Surrogate-model predictions

cubic NbC(100)/cubic Pd₁₃Te₃(100) interface
functional: ML-r²SCAN+rVV10
work of separation: 2.87 J/m²

Pb(111)/NiSi(111) stack
functional: ML-r²SCAN+rVV10
remark: this method has passed no lab check, and failed one on pairs that react
work of separation: 1.53 J/m²

rhombohedral InF₃(10-14)/cubic C(100) interface
functional: ML-r²SCAN+rVV10
work of separation: 2.18 J/m²

Ti(0001)/B-terminated Mo₂B(001) stack
functional: ML-r²SCAN+rVV10
remark: this method has passed no lab check, and failed one on pairs that react
work of separation: 5.47 J/m²